# Machine-learning estimates for possibly hypothetical materials (not first-principles results)

We ran ML-r2SCAN+rVV10 on amorphous Lu53Al47 oxide (remark: a learned potential made the glass) and found that its volumetric mass density is 6.73 g/cc.
When TaGa2Ge2 [#51] is calculated with ML-r2SCAN, quasi-harmonic to first order, the r²SCAN orientation-averaged coefficient of linear thermal expansion at 300 K is 11.2 10⁻⁶/K.